Estimated by a model fitted to DFT

Pm-3m YAg(100)/Pnma Cd2GeAs4(001) by ML-r2SCAN+rVV10 (remark: this method failed a lab check: work of separation) -> work of separation per unit area 2.81 J/m^2